# Learned estimates of DFT results for real and hypothetical materials (not first-principles results)

ML-r²SCAN run on melt-quenched amorphous Sn55Te45 (remark: a learned potential made the glass) finished: εs = 38.9
ML-r²SCAN run on melt-quenched amorphous (Al2O3)0.46(SiO2)0.365(HfO2)0.175 (remark: a learned potential made the glass) finished: εs = 8.3